Surrogate-model predictions

When the complex formed by oxygen at the nitrogen position and manganese at the aluminum position in 2H-AlN is calculated with ML-estimated HSE (remark: shallow levels aren't counted), the (+/0) CTL above the VBM is 1.54 eV. When F on O's site next to Te on O's site in monoclinic HfO2 (P21/c) is calculated with estimated HSE (remark: shallow levels aren't counted), the (-/3-) CTL above the VBM is 5.69 eV. We ran estimated HSE on the complex formed by vanadium in an interstitial position and chlorine at the carbon position in 4H-SiC (remark: shallow levels aren't counted) and found that its (0/-) CTL above the VBM is 2.96 eV. When the complex formed by germanium at the indium position and copper at the indium position in cubic In2O3 is calculated with ML-predicted HSE (remark: shallow levels aren't counted), the (0/-) CTL above the VBM is 1.52 eV. When the complex formed by boron at the aluminum position and arsenic at the oxygen position in α-Al2O3 (R-3c) is calculated with ML-predicted HSE (remark: shallow levels aren't counted), the (+/0) CTL above the VBM is 2.89 eV. When Ag on Ga's site next to N on O's site in beta-Ga2O3 (C2/m) is calculated with ML-HSE (remark: shallow levels aren't counted), the (2+/+) CTL above the VBM is 1.72 eV. When the complex formed by niobium at the zirconium position and niobium at the zirconium position in monoclinic ZrO2 is calculated with ML-predicted HSE (remark: shallow levels aren't counted), the (0/-) CTL above the VBM is 4.4 eV. We ran ML-estimated HSE on the complex formed by nitrogen at the oxygen position and beryllium at the germanium position in tetragonal GeO2 (remark: shallow levels aren't counted) and found that its (4+/3+) CTL above the VBM is 0.39 eV. When the complex formed by lithium in an interstitial position and a vacancy on the sulfur sublattice in molybdenite (MoS2) (P6_3/mmc) is calculated with surrogate HSE (remark: shallow levels aren't counted), the (0/-) CTL above the VBM is 0.86 eV. When the complex formed by phosphorus at the tin position and carbon at the oxygen position in tetragonal rutile SnO2 is calculated with ML-estimated HSE (remark: shallow levels aren't counted), the (5+/3+) CTL above the VBM is 1.27 eV. When the complex formed by hafnium at the gallium position and copper at the gallium position in wurtzite GaN is calculated with estimated HSE (remark: shallow levels aren't counted), the (+/0) CTL above the VBM is 0.25 eV. When the complex formed by arsenic at the hafnium position and aluminum at the silicon position in HfSiO4 (I4_1/amd) is calculated with ML-HSE (remark: shallow levels aren't counted), the (2-/4-) CTL above the VBM is 6.21 eV. We ran ML-predicted HSE on B on Si's site next to La on Si's site in zinc-blende SiGe (F-43m) (an ordered alloy) (remark: shallow levels aren't counted) and found that its (+/0) CTL above the VBM is 0.04 eV. We ran ML-HSE on the complex formed by a vacancy on the silicon sublattice and hafnium at the silicon position in beta-Si3N4 (P6_3/m) (remark: shallow levels aren't counted) and found that its (-/2-) CTL above the VBM is 1.83 eV. When the complex formed by zinc at the boron position and scandium at the boron position in c-BN is calculated with estimated HSE (remark: shallow levels aren't counted), the (0/-) CTL above the VBM is 1.29 eV. We ran estimated HSE on interstitial C next to interstitial H in diamond-cubic Ge (Fd-3m) (remark: shallow levels aren't counted) and found that its (0/-) CTL above the VBM is 0.53 eV. When Ga on La's site next to Sr on La's site in hexagonal La2O3 (P-3m1) is calculated with surrogate HSE (remark: shallow levels aren't counted), the (0/-) CTL above the VBM is 0.74 eV. When the complex formed by nickel in an interstitial position and tin at the copper position in Cu2O (Pn-3m) is calculated with ML-HSE (remark: shallow levels aren't counted), the (2+/+) CTL above the VBM is 0.14 eV. We ran ML-estimated HSE on the complex formed by sodium in an interstitial position and titanium at the yttrium position in cubic Y2O3 (remark: shallow levels aren't counted) and found that its (+/0) CTL above the VBM is 4.62 eV.